Estimates for ideal, clean interfaces

| Formula | Theory | Remark | Work of separation [J m-2] |
|---|---|---|---|
| Ag₂SO₄ (001)/K₂S (111) | estimated r2SCAN+rVV10 | - | 0.46 |
| cubic TaN (100)/KO (110) | estimated r2SCAN+rVV10 | this method failed a lab check: work of separation | 1.66 |